# Neural-network predictions for real and hypothetical materials

Calculations on Zn and Ir on each other's sites in Mn2IrZn in Fm-3m (charge: 0) with ML-r2SCAN yield an antisite pair formation energy (nearby sites) of 0.63 eV.
With ML-r2SCAN, we obtain for the (210) PtPb$_{15}$Te$_{16}$ surface in Im$\bar{3}$m a specific surface energy of 0.28 J/m².
Calculations on BaMg2Cu2 in Amm2 with ML-r2SCAN yield a plasma frequency ω$_p$ of 3.88 eV.
Calculations on the a-SiO$_2$/a-HfO$_2$ interface with Gd–Ca oxide interlayer (cation ratio 75:25) with ML-r2SCAN (remark: a learned potential made the glass; this method failed a lab check; the HfO2 is largely crystalline) yield a ΔV$_T$ of -0.592 V.